Estimated by a model fitted to DFT

* α-quartz GeO2, migration of the H interstitial, singly negative: ML-predicted r2SCAN migration barrier 0.59 eV
* hexagonal La2O3, N-Mg pair (N_O–Mg_La): surrogate HSE06 (remark: shallow levels aren't counted) double acceptor level (2−/−) above Ev 2.56 eV
* alpha-quartz SiO2, Sc-Mg pair (Sc_Si–Mg_Si): surrogate HSE06 (remark: shallow levels aren't counted) double acceptor level (2−/−) above Ev 4.02 eV
* InGaZnO4 in P2/m, F-W pair (F_i–W_In), alloy in an ordered configuration: estimated HSE06 (remark: shallow levels aren't counted) double donor level (+/2+) above Ev 2.35 eV
* Al2O3 in C2/m, Ni migration by the interstitial mechanism, θ-phase, charge +1: ML-HSE06 migration barrier 0.16 eV
* ceria (CeO2) in Fm-3m, Zr-Sc pair (Zr_Ce–Sc_Ce): surrogate HSE06 (remark: shallow levels aren't counted) double donor level (+/2+) above Ev 0.69 eV
* anatase TiO2, V_O-mediated F_O diffusion, triply positive: ML-r2SCAN migration barrier 1.16 eV
* 4H-SiC, Mn-Lu pair (Mn_i–Lu_C): ML-HSE06 binding energy Eb (energy released on pairing) for Fermi energy at the valence band edge -0.48 eV
* ferroelectric orthorhombic HfO2, W-Mg pair (W_Hf–Mg_Hf): ML-estimated HSE06 binding energy Eb (energy released on pairing) for Mg_Hf^{•} + W_Hf^{••} ⇌ (Mg_Hf–W_Hf)^{•••} 0.18 eV
* β-Ga2O3 in C2/m, P-C pair (P_Ga–C_O): surrogate HSE06 binding energy Eb (energy released on pairing) for Fermi energy at the conduction band edge 1.91 eV
* cubic diamond (C), Co-vacancy pair (Co_i–V_C): estimated HSE06 (remark: shallow levels aren't counted) acceptor level (−/0) below Ec 2.83 eV
* Ge-I, Ge-F pair (Ge_i–F_i): estimated HSE06 binding energy Eb (energy released on pairing) for F_i′ + Ge_i^{×} ⇌ (F_i–Ge_i)′ 0.52 eV